Estimated by a model fitted to DFT

According to ML-estimated r²SCAN+rVV10, Fm-3m Cu(111) on I4/mmm Ca4Bi2O(001) (remark: this method failed a lab check: work of separation) has a work of interfacial separation of 1.28 J m-2.
At the ML-estimated r²SCAN+rVV10 level, a Pt2Si(100) [I4/mmm]/Ca3Ti2O7(100) [Cmc2_1] stack (remark: this method failed a lab check: work of separation) shows a work of interfacial separation of 1.39 J m-2.
According to ML-estimated r²SCAN+rVV10, an AuSn4(010) [Ccce]/IrO2(110) [P4_2/mnm] stack has a work of interfacial separation of 2.34 J m-2.
At the ML-estimated r²SCAN+rVV10 level, a Ni3Sn4(001) [C2/m]/In(101) [I4/mmm] stack shows a work of interfacial separation of 1.39 J m-2.
At the ML-estimated r²SCAN+rVV10 level, a film of Li(110) on corundum-structured Ga2O3(11−20) (remark: this method failed a lab check: a work of adhesion's change between two substrates) shows a work of separation (WoS) of 2.48 J m-2.
According to ML-estimated r²SCAN+rVV10, an IrO2(110) [P4_2/mnm]/NaI(100) [Fm-3m] stack (remark: this method failed a lab check: work of separation) has a work of interfacial separation of 0.85 J m-2.
According to ML-estimated r²SCAN+rVV10, an Y3Ge5(011) [Fdd2]/PbTiO3(100) [Pm-3m] stack (remark: this method failed a lab check: work of separation) has a work of interfacial separation of 1.99 J m-2.
According to ML-estimated r²SCAN+rVV10, a TaSe3(10-1) [P2_1/m]/WP2(010) [Cmc2_1] stack has a work of interfacial separation of 0.26 J m-2.
According to ML-estimated r²SCAN+rVV10, a WTe2(001) [Pmn2_1]/ScAlCO(01-12) [R-3m] stack (remark: this method failed a lab check: work of separation) has a work of interfacial separation of 0.48 J m-2.
At the ML-estimated r²SCAN+rVV10 level, a NbSb2(20-1) [C2/m]/HoTl(100) [Pm-3m] stack shows a work of interfacial separation of 2.5 J m-2.
At the ML-estimated r²SCAN+rVV10 level, a HoHg(100) [Pm-3m]/GaSb(110) [F-43m] stack (remark: this method failed a lab check: work of separation) shows a work of interfacial separation of 2.12 J m-2.
According to ML-estimated r²SCAN+rVV10, P4/nmm ThOSe(001) on I4/mmm La2O2Te(102) has a work of interfacial separation of 0.55 J m-2.
According to ML-estimated r²SCAN+rVV10, a LaRh2(110) [Fd-3m]/PdS(101) [P4_2/m] stack (remark: this method failed a lab check: work of separation) has a work of interfacial separation of 2.88 J m-2.
According to ML-estimated r²SCAN+rVV10, P6/mmm NbB2(10-11) on Fm-3m SnF3(110) (remark: this method failed a lab check: work of separation) has a work of interfacial separation of 1.2 J m-2.
According to ML-estimated r²SCAN+rVV10, a GaAs(110) [F-43m]/TlI(111) [Cmcm] stack has a work of interfacial separation of 0.53 J m-2.
At the ML-estimated r²SCAN+rVV10 level, a TiC(100) [Fm-3m]/TaMoN(001) [P4/nmm] stack shows a work of interfacial separation of 4.38 J m-2.
At the ML-estimated r²SCAN+rVV10 level, a Fe3Si(110) [Fm-3m]/MgGeN2(010) [Pna2_1] stack (remark: this method failed a lab check: work of separation) shows a work of interfacial separation of 2.4 J m-2.
According to ML-estimated r²SCAN+rVV10, a NiSb2(101) [Pnnm]/Ag(100) [Fm-3m] stack has a work of interfacial separation of 1.57 J m-2.
At the ML-estimated r²SCAN+rVV10 level, a film of Cd(0001) on KTaO3(110) (remark: this method failed a lab check: a work of adhesion's change between two substrates) shows a work of separation (WoS) of 0.54 J m-2.
According to ML-estimated r²SCAN+rVV10, a Mo3Ga(100) [Pm-3n]/SiO2(100) [I-42d] stack (remark: this method failed a lab check: work of separation) has a work of interfacial separation of 2.35 J m-2.
According to ML-estimated r²SCAN+rVV10, a Mo5Ge3(100) [I4/mcm]/SrSe(100) [Fm-3m] stack (remark: this method failed a lab check: work of separation) has a work of interfacial separation of 1.13 J m-2.
At the ML-estimated r²SCAN+rVV10 level, a NbN(100) [Fm-3m]/SrMg(110) [Pm-3m] stack shows a work of interfacial separation of 1.54 J m-2.
According to ML-estimated r²SCAN+rVV10, a Ru7B3(10-10) [P6_3mc]/Co(10-10) [P6_3/mmc] stack has a work of interfacial separation of 4.64 J m-2.
According to ML-estimated r²SCAN+rVV10, a TbMg(100) [Pm-3m]/OsP2(101) [Pnnm] stack (remark: this method failed a lab check: work of separation) has a work of interfacial separation of 3.55 J m-2.